Neural-network predictions for real and hypothetical materials

Hf6Th3C (space group Cmc21), (001) surface | ML-r2SCAN | surface energy γ 1.54 J/m^2
amorphous Se-Ge-P (23 at.% Ge and 8 at.% P, balance Se) | ML-r2SCAN+rVV10 (remark: a learned potential made the glass) | Young's modulus E 14.1 GPa
In0.4375Ga0.5625As0.5P0.5/InAlP (31.25% In) heterostructure, coherently strained to (110)-oriented InP | ML-HSE06 + spin-orbit coupling (remark: this method failed a lab check) | conduction band lineup (In0.3125Al0.6875P measured from In0.4375Ga0.5625As0.5P0.5) 0.39 eV
C3 Sc4 (space group I-43d), at 300 K | ML-r2SCAN | lattice thermal conductivity without isotope scattering 11.1 W/(m·K)
P63mc InN(11-20) on R-3m KLaO2(10-14) | ML-r2SCAN+rVV10 with HSE06 band edges | valence band lineup (InN measured from KLaO2) 1.35 eV
Pb2Bi2S5 bilayer | ML-r2SCAN+rVV10 (remark: this method failed a lab check) | energy per unit area required to separate the layers 0.286 J/m^2
amorphous Si56Y38Ti6 oxide | ML-HSE06 (remark: a learned potential made the glass) | predicted band gap Eg including band-tail states 4.89 eV
As2 Pd1 Sr3 (space group Pnma), hydrogen interstitial | an ML model of the study of a defect (r2SCAN+rVV10, against HSE06's band edges) (remark: further charges may be stable) | formation energy of the defect with the Fermi level at mid-gap, under growth conditions that favour it 0.54 eV
Co1 La2 O4 (space group I4/mmm) | ML-r2SCAN+U (remark: without LO-TO splitting) | highest-frequency Γ mode without LO–TO splitting 627 cm-1
TaV2 on top of silicon(111), with Mo segregation | ML-r2SCAN with HSE06 band edges (remark: this method failed a lab check) | n-type Schottky barrier 0.44 eV
Ca1 Hf1 Mo1 O6 (space group P42nm) | ML-r2SCAN | predicted band gap 2.33 eV
B2 O12 Po2 Ra2 W1 (space group Fd-3m), at 300 K | ML-r2SCAN | lattice thermal conductivity without isotope scattering 1.40 W/(m·K)